These calculated values have been blurred a little, so none is exact

With approximate HSE06, we obtain for a vacancy on the Si site next to an O interstitial in diamond cubic Si (Fd-3m) a 0/-1 thermodynamic level (from VBM) of 0.44 eV.
Calculations on the Ge vacancy paired with a F_i interstitial in germanium with approximate HSE06 yield a (-1/-2) level measured from the valence band maximum of 0.49 eV.
Calculations on arsenic at a nitrogen site paired with substitutional indium on the gallium sublattice in wurtzite GaN with approximate HSE06 yield a binding energy with the Fermi level at the conduction band's bottom of 0.03 eV.
Calculations on P on the Si sublattice adjacent to one N atom in place of a host O atom in hafnon, HfSiO4 with approximate HSE06 (remark: N_O–P_Si(+6) may not be converged; N_O–P_Si(+5) may not be converged; the host may rearrange around N_O–P_Si(+6)) yield a transition level for +6/+5 relative to the VBM of -0.17 eV.
Calculations on the nearest-neighbour pair of a single C atom replacing Si and substitutional Al on the Si site in β-Si3N4 with approximate HSE06 yield a -1/-2 level relative to the VBM of 4.6 eV.
With approximate HSE06, we obtain for N at an O site paired with a vacant Al site in θ-Al2O3 (remark: N_O–v_Al can rearrange into a lower defect) a pair binding energy at total charge +1 of 4.73 eV.
With approximate HSE06, we obtain for a nearest-neighbor pair of B replacing a C atom and an As atom occupying a Si site in 4H-SiC a E(+1/0) − E_VBM of -0.64 eV.
With approximate HSE06, we obtain for the first-neighbour pair formed by a vacant Cd site and one F atom in place of a host Te atom in zinc-blende CdTe a pair binding energy (F_Te(+1) + v_Cd(-2) → F_Te–v_Cd(-1)) of 1.35 eV.